Formula & Space group & Theory & Remark & Result \\
\hline
largely disordered Tl₃Zr deposited on a-ZrO₂, interfacial oxygen 4.5 nm⁻² & - & ML-DFT-r2SCAN & a learned potential made the glass & work of separation W_sep without relaxation 3.3 J/m² \\
CsLa2AlO5 & P4/mbm & ML-DFT-HSE06 & - & predicted band gap 5.1 eV \\
ZnBiF₆ & R3̄ & ML-DFT-r2SCAN & - & intrinsic resistivity at 300 K 50 micro-ohm cm \\
ZrSe₂O₆ & R3m & ML-r²SCAN+rVV10 & - & enthalpy of formation -1.8 eV/atom \\